The ML-estimated cell parameter a shown by cubic NdVZr (Im-3m, no. 229) is 4.967 Å.
The ML-estimated band gap shown by Zn0.64Mn0.36Ga2Se4 is 2.69 eV.
The ML-estimated Debye temperature shown by Sn2P is 275 kelvin.
The ML-estimated band gap shown by Cd0.13Hg0.87Se is 1.40 eV.
The ML-estimated resistivity shown by La7C3 is 108 μΩ·cm.
The ML-estimated band gap shown by Na2Ga3Sb8 is 0.64 eV.
The ML-estimated band gap shown by KSc0.97Er0.03S2 is 3.88 eV.
The ML-estimated elastic stiffness constant C11 shown by strontium magnesium tantalate is 284 GPa.
The ML-estimated Young's modulus shown by Rb0.25Ag0.75 is 34.3 GPa.
The ML-estimated modulus of compression shown by CdHg4S5 is 48.5 GPa.
The ML-estimated band gap shown by Ga1.56Cu0.44S2.8 is 1.96 eV.
The ML-estimated modulus of compression shown by TaSrClO4 is 74 GPa.